At the ML-r²SCAN level, ordered Ba0.75Ca0.25O in Pm-3m, #221 shows a Pugh's ductility index (B/G) of 2.0.